{"formula": "TiTl2Si2Sn12O21", "sg": "F-43m", "xc": "ML-r²SCAN+rVV10", "mean electron mass [m_e]": 1.12}
{"formula": "Cs₂Rb₄In₃Ag₃F₁₈", "sg": "P6₃, #173", "xc": "ML-r²SCAN+rVV10", "mean electron mass [m_e]": 0.58}
{"formula": "Sr₂LaCoO₅", "sg": "Pmma, #51", "xc": "ML-r²SCAN+U+rVV10", "mean electron mass [m_e]": 5.2}
{"formula": "Li₁₃I₁₇", "sg": "C2, #5", "xc": "ML-DFT (r2SCAN)", "mean electron mass [m_e]": 2.38}
{"formula": "Mg₃TiO₅", "sg": "Pbam, #55", "xc": "ML-DFT (r2SCAN)", "mean electron mass [m_e]": 2.39}
{"formula": "Sr13Gd2MnSb2O22", "sg": "P1", "xc": "ML-DFT (r2SCAN)", "mean electron mass [m_e]": 0.53}
{"formula": "K₂Ni(CN)₂", "sg": "I4̄, #82", "xc": "ML-r²SCAN+rVV10", "mean electron mass [m_e]": 0.95}
{"formula": "Fe₃(O₂)₄(VO₄)₂", "sg": "P1̄, #2", "xc": "ML-r²SCAN+U+rVV10", "mean electron mass [m_e]": 15.5}